CaLaRh5As2 [P4/mmm, tetragonal]
functional: ML-r2SCAN
cohesive energy: 5.0 eV per atom

Hf3W2Hg2 [I4/mmm]
functional: ML-r2SCAN
cohesive energy: 5.3 eV per atom

PtF4Cu [Pmmm, orthorhombic]
functional: ML-r2SCAN
cohesive energy: 3.6 eV per atom

Cs3Ga2(PO4)3 [Cm, monoclinic]
functional: ML-r2SCAN
cohesive energy: 5.0 eV per atom

Bi4GeS7 [P-3m1, trigonal]
functional: ML-r²SCAN+rVV10
cohesive energy: 3.4 eV per atom

W2Pd [C2/m, monoclinic]
functional: ML-r2SCAN
cohesive energy: 6.7 eV per atom

Cd2InBiBr2O4 [P1]
functional: ML-r2SCAN
cohesive energy: 3.4 eV per atom

RuPd3Si4 [P21/m, monoclinic]
functional: ML-r2SCAN
cohesive energy: 5.2 eV per atom

Co2FeIn [Fm-3m, cubic]
functional: ML-r2SCAN
cohesive energy: 4.1 eV per atom

Ba4FeMg3 [Pmmm, orthorhombic]
functional: ML-r2SCAN
cohesive energy: 2.1 eV per atom

Mg2Ge3O8 [Pmn21]
functional: ML-r2SCAN
cohesive energy: 5.1 eV per atom

Ca3Se2S [P-3m1, trigonal]
functional: ML-r²SCAN+rVV10
cohesive energy: 4.9 eV per atom

TaMn4CrAu2 [P-1, triclinic]
functional: ML-r2SCAN
cohesive energy: 4.0 eV per atom

Sr2SnGeSe5 [Cmc21, orthorhombic]
functional: ML-r²SCAN+rVV10
cohesive energy: 4.0 eV per atom

In3Ge4Bi3 [P21/m, monoclinic]
functional: ML-r²SCAN+rVV10
cohesive energy: 3.1 eV per atom

ThMgNi3Si [P6/mmm]
functional: ML-r2SCAN
cohesive energy: 4.9 eV per atom

KLi3WS4 [P2, monoclinic]
functional: ML-r2SCAN
cohesive energy: 4.0 eV per atom

CuMnTe2 [P3m1, trigonal]
functional: ML-r2SCAN
cohesive energy: 3.2 eV per atom

Sc2Ti9V4Rh6 [P4/mmm]
functional: ML-r2SCAN
cohesive energy: 5.4 eV per atom

HfMoO4 [P-1, triclinic]
functional: ML-r²SCAN+rVV10
cohesive energy: 7.0 eV per atom

Ti4Al3CrCoNi [P3m1]
functional: ML-r2SCAN
cohesive energy: 4.6 eV per atom

Ba4Pt2PbTiO12 [R3m, rhombohedral]
functional: ML-r²SCAN+rVV10
cohesive energy: 5.5 eV per atom

Ti5Sn [P21/m, monoclinic]
functional: ML-r2SCAN
cohesive energy: 4.6 eV per atom

Rh3Pt8Cu2 [P-1]
functional: ML-r2SCAN
cohesive energy: 5.4 eV per atom